Rough figures, taken from calculations and perturbed at random

According to approximate HSE06, Sc on Hf's site next to Sn on Hf's site in monoclinic HfO2 (space group P21/c) has a binding energy (positive if they attract) (Sc_Hf(0) + Sn_Hf(0) → Sc_Hf–Sn_Hf(0)) of 0.26 eV.